Estimates, from a fitted model

Table. ML-estimated band gap [electron volts].
Li0.18Na0.82AsSe2 = 1.71
Ba2GeS2Se2 = 2.67
Cs5Nb3FeO11 = 2.73
Rb2Sn(SbSe3)2 (P2_1/c, No. 14) = 1.37
Na10Zn4Ge3.95Si0.05S17 = 3.18
Sr2Ta0.6Nb0.4GaO6 = 3.96
Ba2BeSi2O7 = 6.97
CuInSe1.1S0.9 = 1.18
Sn0.3W1.7SeS3 = 1.57
EuPCd2.5Mg0.5 (P4/nmm, No. 129) = 0.71
Cd0.82Mn0.18Ga2Se4 = 2.34
Ag0.01Rb0.99CeS2 = 2.53
KBaAsS4 = 2.93
YAg2.25Na0.75O3 = 2.44
InAs0.77Sb0.23 = 0.21
Pt3Ho2(SbSe4)4 = 0.80